Values estimated by a neural network:

With ML-DFT-r2SCAN, we obtain for amorphous Ga oxynitride with 36% N (remark: a learned potential made the glass) a formation energy E_f of -1.65 eV atom⁻¹.
With ML-r2SCAN+D3, we obtain for GeSiSe glass (atomic ratio Ge:Si:Se = 14:10:76) (remark: a learned potential made the glass) a formation energy E_f of -0.18 eV atom⁻¹.
With ML-DFT-r2SCAN, we obtain for amorphous Sb59Y41 oxide (remark: a learned potential made the glass) a formation energy E_f of -2.50 eV atom⁻¹.
With ML-DFT-r2SCAN, we obtain for amorphous Si54Sc39Al7 oxide (remark: a learned potential made the glass) a formation energy E_f of -3.20 eV atom⁻¹.
Calculations on amorphous As58Ta42 oxynitride with 32% N with ML-DFT-r2SCAN (remark: a learned potential made the glass) yield a formation energy E_f of -1.80 eV atom⁻¹.
With ML-r2SCAN+D3, we obtain for GeSiAsTe glass (atomic ratio Ge:Si:As:Te = 31:14:19:36) (remark: a learned potential made the glass) a formation energy E_f of 0.07 eV atom⁻¹.
Calculations on GaSiS glass (atomic ratio Ga:Si:S = 23:13:64) with ML-r2SCAN+D3 (remark: a learned potential made the glass) yield a formation energy E_f of -0.63 eV atom⁻¹.
Calculations on GaGeTeSe glass (atomic ratio Ga:Ge:Te:Se = 14:26:49:11) with ML-r2SCAN+D3 (remark: a learned potential made the glass) yield a formation energy E_f of -0.10 eV atom⁻¹.
With ML-DFT-r2SCAN, we obtain for amorphous Al65Sc27Ti5Si3 oxide (remark: a learned potential made the glass) a formation energy E_f of -3.27 eV atom⁻¹.
With ML-r2SCAN+D3, we obtain for GeSiSeS glass (atomic ratio Ge:Si:Se:S = 20:29:27:24) (remark: a learned potential made the glass) a formation energy E_f of -0.26 eV atom⁻¹.
With ML-DFT-r2SCAN, we obtain for Y–Si–Al–Ti–O–N glass (15.2 at.% Y, 11.5 at.% Si, 9.4 at.% Al, 4.9 at.% Ti, 37.8 at.% O and 21.2 at.% N) (remark: a learned potential made the glass) a formation energy E_f of -2.61 eV atom⁻¹.
Calculations on Si–Al–Mg–O glass (15.7 at.% Si, 11.8 at.% Al, 11.8 at.% Mg and 60.8 at.% O) with ML-DFT-r2SCAN (remark: a learned potential made the glass) yield a formation energy E_f of -2.99 eV atom⁻¹.